Estimated by a model fitted to DFT

m-hafnia, molybdenum–rhenium defect pair (Mo(Hf)–Re(Hf)) by ML-estimated HSE06 -> binding energy (positive if they attract) (Mo_Hf(-1) + Re_Hf(0) → Mo_Hf–Re_Hf(-1)) 0.25 eV